These calculated values have been blurred a little, so none is exact.

The predicted interface segregation energy E_seg with respect to bulk Si for interstitial Li at the Si0.5Ge0.5/Si(001) interface (1.69×10¹⁴/cm²) (remark: the alloy is an ordered stand-in), using approximate HSE06 hybrid DFT, is about -0.1 eV.
As for TiZr on amorphous ZrO2 (remark: a learned potential made the glass; doubtful), the p-type SBH with approximate r²SCAN with HSE06 band edges comes out at about 4.67 eV.
Next is Fm-3m BaO(100) on F-43m GaP(100), where approximate r²SCAN+rVV10 with HSE06 band edges puts the valence band offset of BaO with respect to GaP at about -2.2 eV.
The approximate r2SCAN meta-GGA data give the complex binding energy for H_i[−] + O_i[2−] → (H_i-O_i)[3−] (> 0 is attractive) for the complex formed by the O self-interstitial and a H interstitial defect in ordered Hf0.5Zr0.5O2 (#7, chemically ordered alloy) as about 0.5 eV.
With exchange and correlation described by approximate HSE06 hybrid DFT, the segregation energy E_seg from the GaAs interior for Be in place of Ga or In at the interface of In0.25Ga0.75As on GaAs(001) (1.56×10¹⁴ per cm²) is about -0.07 eV.
Approximate r²SCAN+rVV10 with HSE06 band edges predicts the conduction band offset of Ba3GeO with respect to CaWO4 for orthorhombic antiperovskite Ba3GeO (010) on a scheelite-type CaWO4 (001) substrate to be 0.24 eV.
The value we adopt for the approximate r2SCAN meta-GGA segregation energy E_seg from the GaAs interior of antimony substituted for arsenic at the interface of Al0.5Ga0.5As grown on GaAs(001) (0.78×10¹⁴/cm²) is -0.04 eV.
For the complex binding energy for S_C[0] + N_i[−] → (S_C-N_i)[−] (> 0 is attractive) of the complex formed by a N interstitial defect and a S substitutional on C in 4H-carborundum (#186) (remark: N_i can rearrange into a lower defect), approximate HSE06 hybrid DFT yields 1.00 eV.
Within the approximate r²SCAN+rVV10 with HSE06 band edges approximation, the conduction band offset of MgV2O6 with respect to HfSe2 for monoclinic MgV2O6 (001) on a trigonal HfSe2 (0001) substrate takes the value 0.97 eV.
For the change in the band offsets of GaP relative to Si of substitutional Mg on the Si site at the GaP/Si(001) interface (1.69×10¹⁴/cm²), approximate HSE06 hybrid DFT yields about 0.49 eV.
Approximate r2SCAN meta-GGA | vacancy-mediated vanadium diffusion on the Rh sublattice in metallic rhodium | highest transition state energy for dopant hopping | about 1.98 eV
The predicted conduction band offset of Ge0.90625Sn0.09375 with respect to Si0.25Ge0.75 for Si0.25Ge0.75/Ge0.90625Sn0.09375 on Si0.25Ge0.75(001), using approximate HSE06 with spin–orbit coupling, is about -0.05 eV.
Q: What is the approximate HSE06 hybrid DFT complex binding energy for neutral defects (> 0 is attractive) for the complex formed by an Al substitutional on Zn and an Al substitutional on Zn in zinc telluride? A: about 0.76 eV.
The approximate HSE06 hybrid DFT value of the migration barrier for 3D percolation for K_i migration in titania (#141, anatase, q = +1) is 0.6 eV.
